Estimates, from a fitted model

# ML-estimated Debye temperature [kelvin]; ML-estimated formation enthalpy [eV/atom]; ML-estimated polycrystalline bulk modulus [GPa]
CrN₆O₂ 287 -0.19 18.0
Nb₀.₈₂₄Ta₀.₂₀₆S₂ 289 -1.20 57
HfPS 375 -1.41 129
Mn2.15Ir5B0.6Si1.4 298 -0.47 250
Si₂₀Ti₂Yb (space group Fd3̄m, no. 227) 531 -0.17 105
La3Co4In13 236 -0.33 75
GaLaPd 202 -0.85 79
Ru₀.₁₇₈Ni₀.₇₁₂Os₀.₀₈Ir₀.₀₃As₂ 383 -0.29 145
Ni₀.₅₃Rh₁.₄₇ 466 0.00 244
LaO (space group Fm-3m) 355 -3.13 130
Si₀.₂Sn₀.₈Ni₃ 392 -0.28 179
LuSiTm 274 -0.76 77
AsGaSe₆V 178 -0.46 21.5
BaRu₂ 157 0.17 91
CaOs2 264 -0.03 185
Lu₂O₇Pt₂ 375 -2.19 224
HfNi2B2C 422 -0.53 228
CeMgOs (space group P6̄2m, no. 189) 190 -0.28 82
Gd₂GeNi₂O₇ 469 -2.56 165
As₂EuMo₂ 247 -0.66 68
Nd₂Pd₁.₄₉Au₁.₅₁ (space group P4/mbm, no. 127) 178 -0.86 87
Al₃Co₁₂Pt₂Te₂Y₃ 323 -0.49 130
CaTi 271 0.07 38.0
SbSe₂Zn 209 -0.47 35.0
Al₂PrSb₂ 245 -0.62 59
BrNaO₂ 236 -0.76 24.9
BHfNNbV 483 -1.11 229
B₂Li₂N₃Nd₃ 398 -1.16 106
Ba3Ta2ZnS9 240 -1.69 60
Cl₆HfRb₂ 161 -2.30 14.6
Ba₃Lu₂O₅Te 241 -3.20 77
HfRu₂ 311 -0.40 243